These calculated values have been blurred a little, so none is exact.

According to approximate DFT (r2SCAN), the free energy of segregation to grain boundaries for the As impurity in HCP Co at T = 650 K equals about -0.08 eV.
Modelling the Mo host with Nb solute at T = 500 K with approximate DFT (r2SCAN), one finds that the free energy of segregation to grain boundaries is -0.16 eV.
[approximate DFT (r2SCAN)] The free energy of segregation to grain boundaries for the Al host with Tc solute at T = 450 K is about -0.47 eV.
The free energy of segregation to grain boundaries that approximate DFT (r2SCAN) assigns to the Al impurity in HCP Co at T = 800 K is about -0.30 eV.
The approximate DFT (r2SCAN) functional places the free energy of segregation to grain boundaries for the S impurity in HCP Co at T = 700 K at -0.20 eV.
Approximate DFT (r2SCAN) | Co in Ir at 500 K | free energy of segregation to grain boundaries | 0.00 eV
Approximate DFT (r2SCAN) puts the free energy of segregation to grain boundaries for the Mo host with O solute at T = 900 K at about -2.74 eV.
For the free energy of segregation to grain boundaries for the W host with Tl solute at T = 900 K, the approximate DFT (r2SCAN) value is -1.7 eV.
In the approximate DFT (r2SCAN) description of the Ru host with Pb solute at T = 400 K, the free energy of segregation to grain boundaries is -1.18 eV.
Note on the Au host with Be solute at T = 800 K: free energy of segregation to grain boundaries with approximate DFT (r2SCAN) is about -0.59 eV.
Property: free energy of segregation to grain boundaries; system: the Mo host with Ir solute at T = 550 K; approximate DFT (r2SCAN) value: -1.04 eV.
At the approximate DFT (r2SCAN) level, the free energy of segregation to grain boundaries for the Ta impurity in HCP Co at T = 800 K is about -0.42 eV.
Question: For the Ir host with Te solute at T = 450 K, what is the free energy of segregation to grain boundaries in approximate DFT (r2SCAN)? Answer: -1.60 eV.
For the Al host with Ti solute at T = 600 K, approximate DFT (r2SCAN) gives the free energy of segregation to grain boundaries as -0.02 eV.
